{"formula": "V6Si5(010) (Ibam)/BeO(10-10) (P6_3mc) stack", "xc": "ML-r²SCAN+rVV10 with HSE06 band edges", "remark": "this method failed a lab check", "electron barrier [eV]": 4.89}
{"formula": "PtCoO2(0001) (R-3m)/Bi2MgO6(100) (P4_2/mnm) stack", "xc": "ML-r²SCAN+rVV10 with HSE06 band edges", "remark": "this method failed a lab check", "electron barrier [eV]": -0.73}
{"formula": "PdTe(10-10) (P6_3/mmc)/ZnS(110) (F-43m) stack, lattice match 2", "xc": "ML-r²SCAN+rVV10 with HSE06 band edges", "remark": "this method failed a lab check", "electron barrier [eV]": 1.96}
{"formula": "YP(100) (Fm-3m)/AlSb(110) (F-43m) stack", "xc": "ML-r²SCAN+rVV10 with HSE06 band edges", "remark": "this method failed a lab check", "electron barrier [eV]": 1.14}